# Neural-network predictions for real and hypothetical materials (not first-principles results)

ML-r²SCAN predicts that Sb$_{3}$Al deposited on ZrO$_{2}$ (remark: a learned potential made the glass; this method failed a lab check) has an eWF of 3.95 eV. ML-r2SCAN with HSE06 band edges gives Nb$_{2}$AlC deposited on ZnTe(110) (remark: this method failed a lab check) an electron Schottky barrier of 0.92 eV.